Values estimated by a neural network

Compound & Symmetry & System & Method & Remark & Result \\
\hline
(0001) trigonal Hg₆Ti₂Hf₇ surface & P-3c1 & - & ML-r2SCAN meta-GGA & - & surface energy 1.1 J/m2 \\
NiTiO3 & R-3 & Mg on Ni's site & ML-HSE06 hybrid DFT & further charges may be stable & transition level above valence band (+1/0) 0.3 eV \\
monoclinic barium molybdate(VI) & P2₁/c & for T = 300 K & ML-r2SCAN meta-GGA & - & isotopically pure lattice thermal conductivity 0.9 W/(m K) \\
amorphous SiO2/HfO2 with an oxide layer of 75% In and 25% V & - & - & ML-r2SCAN meta-GGA & a learned potential made the glass; this method failed a lab check; the HfO2 is largely crystalline & threshold shift -0.13 V \\
tetragonal NH₄In₄ICl₄ & P-4 & - & ML-DD-RSH-CAM with spin-orbit coupling & - & predicted band gap 2.7 eV \\
Sb3GaO6 & Cmc21 & - & ML-HSE06 hybrid DFT & - & electronic permittivity 4.4 \\
tetragonal HfCd₂O₄ & P4₁22 & - & ML-r2SCAN and HSE06 & - & static dielectric constant 13 \\
Sm3Au3Sb4 & I-43d & Sr on Au's site, in the growth that favours it most & ML-r2SCAN+rVV10 with HSE06 band edges & further charges may be stable & formation energy with Fermi level in mid gap 5.2 eV \\
cubic Ti₃Zn₂O₈ & P4₃32 & interstitial Zn (Znᵢ) diffusion, ion charge: 2, path: the easiest & ML-HSE06 on a learned potential's paths & - & migration barrier 1.8 eV \\
amorphous Al₀.₈Sc₀.₂O₁.₅/4H-SiC insulator-semiconductor interface & - & - & ML-r2SCAN with hybrid band edges & a learned potential made the glass; this method failed a lab check & electron barrier 1.1 eV \\
a-Te₅₅As₃₉Lu₆ & - & - & ML-r2SCAN+D3 & a learned potential made the glass & formation energy 0.0 eV/atom \\
orthorhombic NbK₂O₂N & Cmcm & - & ML-r2SCAN meta-GGA & - & mean electron effective mass 0.7 m_e \\
rhombohedral SrScB₂Se₆ & R-3 & - & ML-r2SCAN meta-GGA & - & formation energy -1.0 eV/atom \\
(105) tetragonal MoIrO₅ surface & I4/mmm & - & an ML model of the study of adsorption in HSE06 (starting from r2SCAN's structures) & - & adsorption energy of H by HSE06 -1.5 eV \\
a-Se₆₈Ge₁₈As₁₄ & - & - & an ML model of a learned potential & - & density 4.0 g/cm³ \\
hexagonal Ta₂InSe₄ & P6₃/mmc & - & ML-r2SCAN+rVV10 & - & shear modulus 27 GPa \\